Surrogate-model predictions

crystal	symmetry	system	theory	remark	result
tetragonal SrTiO3	I4/mcm	Si on Ti's site next to W on Sr's site	ML-HSE	shallow levels aren't counted	transition level above valence band (+1/0) 3.31 eV
m-hafnia	-	complex of Mo incorporated on the Hf sublattice and the F interstitial	ML-HSE	shallow levels aren't counted	transition level above valence band (-1/-2) 4.7 eV